Q: What does ML-hybrid DFT (HSE06) give for the (001) facet of potassium hydride (KH) (I4/m) (from the bulk band edges)?
A: The ionization energy is 4.50 eV.